Estimates, from a fitted model

Each compound, then its ML-estimated modulus of rigidity [GPa]
YB₂Li₂: 32.7
GdNi2.55Fe0.45: 48.4
Ti0.9Si0.1N (Fm-3m): 182
LaB₅.₇N₀.₀₁₄₅C₀.₀₁₄₅: 125
Pr₃BrO₄: 40.6
Na₅ReS₀.₀₃O₅.₉₇: 36.2
Mn2.43Fe0.47Ca0.1176Sr0.0024Al1.98Si3O12: 97
ordered Ga₀.₅Al₀.₅ (Pm3̄m): 24.2
La2As3P: 38.5
W₂Pd₇Sr₅: 29.6
Nb₄CaRbAs₄: 39.7
Cr4Ag3AsS10: 29.3
KBr8 (Fddd): 4.38
AlMn2As2: 31.6
Nd2IrB10 (Pbam): 154
Cd₂Si: 33.3